Machine-learning estimates, not calculations

Formula & Space group & System & Functional & Result \\
\hline
zincblende ZnTe & - & P–W defect pair (PTe–WZn) & ML-hybrid DFT (HSE06) & binding energy (positive if they attract) (P_Te(-1) + W_Zn(+1) → P_Te–W_Zn(0)) 0.63 eV \\
baddeleyite-type HfO$_2$ & - & Al–O defect pair ($\mathrm{Al_{Hf}}$–$\mathrm{O_{i}}$) & estimated hybrid DFT (HSE06) & binding energy (positive if they attract) (between neutral defects) 1.27 eV \\
HfSiO4 & I41/amd & As on Si's site next to interstitial Fe & ML-hybrid DFT (HSE06) & binding energy (positive if they attract) (As_Si(-3) + Fe_i(-2) → As_Si–Fe_i(-5)) -0.05 eV \\
ordered Hf$_{0.5}$Zr$_{0.5}$O$_2$ & Pc & La–Re defect pair (LaHf–ReHf), atomically ordered alloy & surrogate hybrid DFT (HSE06) & binding energy (positive if they attract) (La_Hf(-1) + Re_Hf(0) → La_Hf–Re_Hf(-1)) 0.15 eV \\
zincblende InP & F$\bar{4}$3m & C–Ti defect pair (CP–TiIn) & estimated hybrid DFT (HSE06) & binding energy (positive if they attract) (C_P(-1) + Ti_In(+1) → C_P–Ti_In(0)) 0.41 eV \\
2H-WS$_2$ & P6$_3$/mmc & Se–vacancy defect pair (SeS–VW) & ML-estimated hybrid DFT (HSE06) & binding energy (positive if they attract) (between neutral defects) 0.19 eV \\
wurtzite AlN & P63mc & Ca on Al's site next to Mn on Al's site & ML-hybrid DFT (HSE06) & binding energy (positive if they attract) (Ca_Al(0) + Mn_Al(+2) → Ca_Al–Mn_Al(+2)) 0.37 eV \\
alpha-quartz SiO2 & P3221 & interstitial Cr next to interstitial H & ML-predicted hybrid DFT (HSE06) & binding energy (positive if they attract) (Cr_i(+1) + H_i(+1) → Cr_i–H_i(+2)) -0.96 eV \\